ML estimates for known or invented materials:

Calculations on Y8Sb3PS4 [#166] with ML-r2SCAN+rVV10 yield a predicted band-gap energy (incl. SOC) of 0.00 eV.

Calculations on Yb2MgOsO6 [R-3] with ML-HSE06 yield a predicted band-gap energy (incl. SOC) of 0.96 eV.